Estimates, from a fitted model

For each compound: ML-estimated fundamental band gap [electron volts]; ML-estimated bulk modulus [gigapascals]; ML-estimated ion-clamped dielectric constant; ML-estimated heat conductivity [W/(m K)]
AlI, 2.21 17 6.1 1.8
Hg0.3Li0.7Cl, 3.95 26 3.19 0.9
SrZnGeS4, 3.44 42 4.91 1.5
Cs8Pt3I20Cl4, 1.24 13 5.1 0.41
Rb2TiI0.75Br1.25Cl4, 1.57 14 3.65 0.50
Li0.97Ag0.03InSe2, 2.59 36 5.2 3.5
BaSn0.3Zr0.7S3, 1.65 66 7.1 0.9
Li2MnTe2, 2.28 28 6.0 1.9
Sr0.1Ba0.9Li2PtO4, 2.19 80 4.13 2.5
Cd0.98Mg0.02Te, 1.57 41 7.2 3.4
Rb3Bi0.51N1.49F9, 3.92 16 2.14 0.62
Ca0.03Sr0.97CdCl4, 5.51 32 3.00 0.9
Cs2.94Na0.06NbO8, 3.73 30 2.83 0.8
La2Zr0.4Sn0.6S5, 2.04 59 6.7 0.9
orthorhombic Ca3Si0.7Ge0.3O [Pnma], 0.85 66 13.0 1.4
SrLi2SnSe4, 2.25 32 5.4 1.4